Estimates, from a fitted model

Columns: ML-estimated shear modulus μ [GPa]; ML-estimated formation enthalpy [eV/atom]; ML-estimated Vickers hardness [GPa]; ML-estimated Young modulus [GPa]
AgInCdSe3 | 13.9, -0.55, 1.27, 39
Be2GeS4 | 38.1, -0.9, 5.2, 100
Pt5Cr3 (Amm2, orthorhombic) | 114, -0.25, 3.57, 290
ClF5 | 5.1, -0.71, 0.70, 13
Sm2BaCr2O7 | 91, -3.2, 10.8, 220
Sr(HO)2 | 19.6, -2.0, 2.54, 48
Mn0.976Ga0.011Ca0.003Zn0.001CO3 | 47.8, -1.8, 2.33, 120
Mn2.43Fe0.47Ba0.0072Ca0.1128Al1.98Si3O12 | 97, -2.9, 13.7, 230
As2CS (P63/mmc, hexagonal) | 8.8, 0.31, 1.79, 22
NbBaF7 (P21/m, monoclinic) | 22.5, -3.6, 2.18, 57
Pnma Cu2BrNO3 | 14.9, -0.40, 1.98, 39
MgSrSi2O6 (C2/c, monoclinic) | 67, -3.3, 7.6, 160
Ni2CH2O5 | 47.1, -1.3, 4.26, 120
V7Fe | 60, -0.08, 4.56, 150
Ir4Cu2Sm6S17 | 40.0, -1.4, 4.75, 100
GdSi2 | 43.5, -0.61, 4.31, 110
AlMgAsS | 29.5, -1.1, 3.86, 77
MnSiRu | 97, -0.50, 8.1, 250
Na2MgTi4Si2Sn3 | 39.2, -0.43, 4.15, 100
LaGe2 | 25.8, -0.71, 2.89, 70
Sn5Mg6 | 21.5, -0.20, 1.71, 54
Cu9Mn3Sm2As7 (P-6, hexagonal) | 40.8, -0.44, 3.23, 100
Pnma CsCu8Ga3P6 | 37.1, -0.31, 4.95, 100
Mg2S | 27.2, -1.1, 1.36, 69
Ta2Ti | 40.6, -0.02, 3.63, 110
MoTi2 | 42.6, -0.10, 3.93, 110
NbAg2 | 54, 0.13, 2.02, 150
Fe0.96Tl0.04Br3 | 8.7, -0.68, 1.02, 23
Ga2Nd2SrO7 | 82, -3.1, 9.4, 200
Sb3PbCl17 | 5.01, -0.9, 0.67, 13
Li0.44Na0.56AsSe2 | 12.3, -0.61, 0.95, 31
FeIn5Pr | 34.9, -0.30, 2.06, 90